Estimates for ideal, clean interfaces

{"compound": "MoO2(100) (P2_1/c)/Ti3Al(10-10) (P6_3/mmc)", "method": "ML-estimated r²SCAN+rVV10", "separation work [J/m2]": 3.93}
{"compound": "Pm-3m LaZn(110) on Fm-3m Co(110)", "method": "ML-estimated r²SCAN+rVV10", "separation work [J/m2]": 3.16}
{"compound": "P-4m2 HgCdTe2(100) [zincblende (110)] on P4/nmm SrTiN2(001)", "method": "ML-estimated r²SCAN+rVV10", "separation work [J/m2]": 0.5}
{"compound": "Yb(100) (Fm-3m)/GaP(100) (F-43m)", "method": "ML-estimated r²SCAN+rVV10", "remark": "this method failed a lab check: work of separation", "separation work [J/m2]": 3.04}
{"compound": "HoTl(111) (Pm-3m)/ErMg(110) (Pm-3m)", "method": "ML-estimated r²SCAN+rVV10", "separation work [J/m2]": 2}
{"compound": "SrCO3(101) (Pnma)/Rb2TeCl6(100) (Fm-3m)", "method": "ML-estimated r²SCAN+rVV10", "separation work [J/m2]": 0.26}
{"compound": "P3121 IrGe4(0001) on I-42d ZnGeP2(101)", "method": "ML-estimated r²SCAN+rVV10", "remark": "this method failed a lab check: work of separation", "separation work [J/m2]": 1.63}
{"compound": "F-43m GaAs(111)B on F-43m InP(111)A", "method": "ML-estimated r²SCAN+rVV10", "separation work [J/m2]": 2.23}
{"compound": "film of Re(0001) on B-terminated ZrB2(0001) (aluminium diboride structure)", "method": "ML-estimated r²SCAN+rVV10", "remark": "this method has passed no lab check, and failed one on pairs that react", "ideal work of separation (W_sep) [J/m2]": 5.89}
{"compound": "CaTi2O4(021) (Cmcm)/Li(110) (Im-3m)", "method": "ML-estimated r²SCAN+rVV10", "separation work [J/m2]": 2.15}
{"compound": "CaF2(111) (Fm-3m)/NaI(100) (Fm-3m)", "method": "ML-estimated r²SCAN+rVV10", "separation work [J/m2]": 0.24}
{"compound": "LaZn(110) (Pm-3m)/CaCN2(01-12) (R-3m)", "method": "ML-estimated r²SCAN+rVV10", "remark": "this method failed a lab check: work of separation", "separation work [J/m2]": 1.14}
{"compound": "TiRe(100) (Pm-3m)/PrMg(110) (Pm-3m)", "method": "ML-estimated r²SCAN+rVV10", "separation work [J/m2]": 3.5}
{"compound": "HfH2(101) (I4/mmm)/LaBr3(10-10) (P6_3/m)", "method": "ML-estimated r²SCAN+rVV10", "remark": "this method failed a lab check: work of separation", "separation work [J/m2]": 0.37}
{"compound": "Cu2S(101) (P4_32_12)/CdTe(110) (F-43m)", "method": "ML-estimated r²SCAN+rVV10", "separation work [J/m2]": 0.41}
{"compound": "LaRh(010) (Cmcm)/Ir2Si(001) (Pnma)", "method": "ML-estimated r²SCAN+rVV10", "separation work [J/m2]": 3.14}
{"compound": "film of Cd(0001) on MoC(10−11) (tungsten carbide structure)", "method": "ML-estimated r²SCAN+rVV10", "remark": "this method has passed no lab check, and failed one on pairs that react", "ideal work of separation (W_sep) [J/m2]": 2}
{"compound": "Ag(100) (Fm-3m)/HfW2(100) (Fd-3m)", "method": "ML-estimated r²SCAN+rVV10", "separation work [J/m2]": 3.16}
{"compound": "SrCeN2(10-14) (R-3m)/BaTiF6(10-10) (R-3m)", "method": "ML-estimated r²SCAN+rVV10", "separation work [J/m2]": 0.83}
{"compound": "Pm-3m YbPd(111) on P-3m1 CaMg2As2(10-11)", "method": "ML-estimated r²SCAN+rVV10", "remark": "this method failed a lab check: work of separation", "separation work [J/m2]": 1.51}
{"compound": "film of NiAl(110) on CaWO4(001) (scheelite structure)", "method": "ML-estimated r²SCAN+rVV10", "remark": "this method failed a lab check: a work of adhesion's change between two substrates", "ideal work of separation (W_sep) [J/m2]": 0.48}
{"compound": "MgBe2N2(0001) (P-3m1)/C(100) (Fd-3m)", "method": "ML-estimated r²SCAN+rVV10", "separation work [J/m2]": 1.71}
{"compound": "BaSnO3(100) (Pm-3m)/Cu2CdSiTe4(001) (I-42m)", "method": "ML-estimated r²SCAN+rVV10", "separation work [J/m2]": 0.97}
{"compound": "I41md NbP(001) on Fd-3m YPt2(100)", "method": "ML-estimated r²SCAN+rVV10", "separation work [J/m2]": 3.48}
{"compound": "P-6m2 WC(10-11) on Fm-3m Al(100)", "method": "ML-estimated r²SCAN+rVV10", "separation work [J/m2]": 3.58}
{"compound": "Ba3SnO(100) (Pm-3m)/Bi(0001) (R-3m)", "method": "ML-estimated r²SCAN+rVV10", "separation work [J/m2]": 1.01}
{"compound": "Pd7Se4(010) (P2_12_12)/Ga2Te5(100) (I4/m)", "method": "ML-estimated r²SCAN+rVV10", "remark": "this method failed a lab check: work of separation", "separation work [J/m2]": 1.02}
{"compound": "NbP(001) (I4_1md)/TlCl(100) (Pm-3m)", "method": "ML-estimated r²SCAN+rVV10", "remark": "this method failed a lab check: work of separation", "separation work [J/m2]": 1.16}
{"compound": "Pm-3n Nb3Pt(111) on Pmn21 AgCu2PS4(010)", "method": "ML-estimated r²SCAN+rVV10", "remark": "this method failed a lab check: work of separation", "separation work [J/m2]": 3.38}
{"compound": "NbAs(101) (I4_1md)/Cu2CdSiTe4(001) (I-42m)", "method": "ML-estimated r²SCAN+rVV10", "remark": "this method failed a lab check: work of separation", "separation work [J/m2]": 1.2}
{"compound": "CuAu3(110) (Pm-3m)/Cu(110) (Fm-3m)", "method": "ML-estimated r²SCAN+rVV10", "separation work [J/m2]": 3.12}
{"compound": "ZnCO3(10-14) (R-3c)/Ca2Si(001) (Pnma)", "method": "ML-estimated r²SCAN+rVV10", "separation work [J/m2]": 1.5}